At the ML-HSE level, the (11-23) surface of DyBi3O6 [R-3] (from the bulk band edges) (remark: 4f levels left out) shows an ionization potential (IP) of 5.4 eV.